ML estimates for materials that may not exist (not first-principles results).

According to ML-r²SCAN, amorphous Si$_{0.88}$Sc$_{0.12}$O$_{1.34}$N$_{0.4}$ (remark: a learned potential made the glass) has an estimated bandgap with tail states of 3.39 eV.